Machine-learning estimates, not calculations

- Rh (100) with a HfSi (001) overlayer: estimated r²SCAN+rVV10 separation work 4.85 J/m2
- Pm-3n Mo3Ge(111) on R-3m RbSmS2(0001): estimated r²SCAN+rVV10 (remark: this method failed a lab check: work of separation) separation work 0.43 J/m2
- Cu$_{2}$HgSiSe$_{4}$ (010) with a Pt$_{2}$Ge$_{3}$ (001) overlayer: estimated r²SCAN+rVV10 (remark: this method failed a lab check: work of separation) separation work 0.84 J/m2
- MgCu$_{2}$ (110) with an In (001) overlayer: estimated r²SCAN+rVV10 separation work 2.22 J/m2
- InS (010) with a GdTaO$_{4}$ (010) overlayer: estimated r²SCAN+rVV10 separation work 0.63 J/m2
- Pa (110) with a TaB (111) overlayer: estimated r²SCAN+rVV10 separation work 4.34 J/m2
- Au (111) with a W$_{2}$C (111) overlayer: estimated r²SCAN+rVV10 separation work 3.43 J/m2
- ZrTe$_{2}$ (0001) with a Co$_{2}$MnGa (100) overlayer: estimated r²SCAN+rVV10 separation work 1.47 J/m2